Estimates, from a fitted model

# ML-estimated band gap [electronvolts]; ML-estimated melting point [K]; ML-estimated formation enthalpy [eV/atom]
Zn₀.₉₉In₀.₀₁O: 3.26 2117 -1.81
CuP₆Ru₃: 0.82 1532 -0.52
Cs0.96Rb0.04K2Sb: 1.11 905 -0.55
K6Ta1.99Nb2.01O25: 3.57 913 -1.71
Ga0.87In0.13As0.134Sb0.866: 0.60 935 -0.22
PC₂Al: 2.64 2358 -0.35
Bi2Cd4I3: 1.54 653 -0.36
GaP0.34Sb0.66: 1.09 1072 -0.32
Ge₀.₇₄Sn₀.₂₆Sb₂Te₄ (R3̄m, no. 166): 0.38 799 -0.18
AlTe₀.₈Se₀.₂I₇: 1.67 478 -0.41
Fe₂TiGe: 0.37 1844 -0.46
Y₄SO₉: 5.99 2047 -3.41
Cu₂CdGeS₂.₀₅Se₁.₉₅: 1.70 1141 -0.46
K₀.₉₂Na₀.₀₈Cl: 8.24 949 -2.26
GeCo₂S₄: 1.11 1258 -0.52
Mo₀.₅₁W₁₆.₄₉O₄₇: 2.60 1744 -2.17
VS₀.₁O₁.₉: 0.59 1559 -2.45
CdLiAsSe₃: 1.82 811 -0.61
B₀.₉₈Br₀.₀₂N: 5.95 1846 -1.31
ZrS1.9Mg0.1: 1.63 1691 -1.80
Al₀.₉₅Ga₀.₀₅SiSe₃: 2.58 1058 -0.77
TaRbS₂: 1.31 1720 -1.33
Zn₂.₉Cd₀.₁Sb₂ (P3̄m1, no. 164): 0.45 864 -0.12
Ba₀.₂₃Sr₀.₇₇TiO₃: 3.34 2046 -3.46
P₀.₀₂W₀.₉₈Se₂: 1.57 1628 -0.63
Rb2Sn5HgS10: 2.11 937 -0.68
Pt₂HgS₃: 1.20 1209 -0.37
Ag₂ZnGeSe₃S (Cm, no. 8): 1.77 1079 -0.40
Ga₀.₇₉In₀.₂₁As₀.₇₆Sb₀.₂₄: 0.77 1171 -0.32
Sn₂Sb₁.₈Bi₀.₂Te₅: 0.40 813 -0.25
SrMg₃GeBi₄S₁₂: 1.55 1126 -0.90
IrB₃As₃: 1.24 1609 -0.20